Surrogate-model predictions

[surrogate r²SCAN+rVV10] cubic GeTe(110) covered by RbDyO2(0001): work of separation (WoS) = 0.3 J m⁻²
[surrogate r²SCAN+rVV10] TiO2(110) (P4_2/mnm) covered by MnTe(10-10): work of separation (WoS) = 0.75 J m⁻²
[surrogate r²SCAN+rVV10] TiW(110) [bcc (110)] covered by Cu3Au(110): work of separation (WoS) = 4.02 J m⁻²
[surrogate r²SCAN+rVV10] TlSbTe2(01-12) covered by Os(0001) (remark: this method failed a lab check: work of separation): work of separation (WoS) = 1.95 J m⁻²
[surrogate r²SCAN+rVV10] GdGaO3(110) covered by ErMg(111) (remark: this method failed a lab check: work of separation): work of separation (WoS) = 2.5 J m⁻²
[surrogate r²SCAN+rVV10] V2AlC(0001) covered by Ta2Se(001): work of separation (WoS) = 2.32 J m⁻²
[surrogate r²SCAN+rVV10] NaBiO3(0001) covered by ScAl3C3(0001): work of separation (WoS) = 3.68 J m⁻²
[surrogate r²SCAN+rVV10] C2/m NbSb2(20-1) on Fm-3m Yb(100): work of separation (WoS) = 2.23 J m⁻²
[surrogate r²SCAN+rVV10] YB4(110) covered by ZrTe(11-20): work of separation (WoS) = 2.24 J m⁻²
[surrogate r²SCAN+rVV10] Ce(001) on a PbF2(110) (fluorite type) substrate (remark: this method failed a lab check: a work of adhesion's change between two substrates): interfacial cleavage energy = 2.47 J m⁻²
[surrogate r²SCAN+rVV10] ThSiO4(110) covered by BaPbO3(110): work of separation (WoS) = 1.43 J m⁻²
[surrogate r²SCAN+rVV10] CaGeN2(001) covered by CdO(100): work of separation (WoS) = 1.71 J m⁻²